crystal; space group; case; theory; remark; result
Mn6Fe10Si9O40; #1; -; ML-r2SCAN+U; without LO-TO splitting; highest optical phonon frequency at Γ 1042 cm-1
Bi; C2/m; dilute Ba solute; ML-r2SCAN+rVV10; -; solution enthalpy referenced to the pure solute element -1.81 eV